# ML estimates

At the ML-r2SCAN meta-GGA level, CaAu23Rh48 in Pm shows a formation energy of 0.04 eV per atom.